Neural-network predictions for known or invented materials:

According to ML-r²SCAN+U and HSE06, V5O12 (space group Pbcn) has an electronic permittivity of 5.14.